Estimates for ideal, clean interfaces

| Crystal | Functional | Remark | Work of separation [J m⁻²] |
|---|---|---|---|
| Ag3Sn(001)/PtS(110) junction | surrogate r2SCAN+rVV10 | this method failed a lab check: work of separation | 1.75 |
| VIr3(100)/CaZnF4(001) junction | surrogate r2SCAN+rVV10 | this method failed a lab check: work of separation | 1.79 |
| Nb2GaC(0001)/RbH(110) junction | surrogate r2SCAN+rVV10 | this method failed a lab check: work of separation | 1.09 |
| Be(10-10)/CaTiSiO5(100) junction | surrogate r2SCAN+rVV10 | this method failed a lab check: work of separation | 1.28 |
| Ir(111)/Mo3B2(110) junction | surrogate r2SCAN+rVV10 | - | 5.87 |
| P42/m PdS(100) on Fm-3m KBr(100) | surrogate r2SCAN+rVV10 | - | 0.42 |
| CoSn(0001)/Bi3Se4(0001) junction | surrogate r2SCAN+rVV10 | - | 1.58 |
| Fm-3m ThN(100) on P6/mmm LaGa2(0001) | surrogate r2SCAN+rVV10 | - | 2.06 |
| PdHg(110)/Ag3Sn(001) junction | surrogate r2SCAN+rVV10 | - | 1.72 |
| Co2B(110)/SiO2(001) (I-42d) junction | surrogate r2SCAN+rVV10 | this method failed a lab check: work of separation | 2.05 |
| YCu5(11-21)/Mn2Au(001) junction | surrogate r2SCAN+rVV10 | - | 2.66 |
| Pm-3m TiRu(111) on P63/mmc Re(0001) | surrogate r2SCAN+rVV10 | - | 4.75 |
| Bi4Se3(0001)/Cu3Sn(021) junction | surrogate r2SCAN+rVV10 | - | 0.75 |
| Pm-3m LuMg(100) on P-3m1 Ta2C(01-11) | surrogate r2SCAN+rVV10 | - | 2.86 |
| P4/nmm LaOCl(001) on P-62m SrAs(10-10) | surrogate r2SCAN+rVV10 | - | 0.6 |
| R-3m RbTbSe2(10-11) on F-43m BeS(110) | surrogate r2SCAN+rVV10 | - | 0.28 |